# Approximate values from a learned model for known or invented materials (not calculations)

* hexagonal WB2 (0001)/cubic InP (111)B interface: ML-r2SCAN+rVV10 (remark: this method failed a lab check) work of separation 3.59 J/m²
* F-43m NiMnSb(100) on P63/mmc CuAlO2(10-10): ML-r2SCAN+rVV10 (remark: this method failed a lab check) work of separation 1.29 J/m²